# A fitted model's guesses for materials that may not exist

[ML-DFT (r2SCAN)] Al10Mo3Ni2SrTi3 (R3m): total DOS at the Fermi energy = 0.45 per eV per atom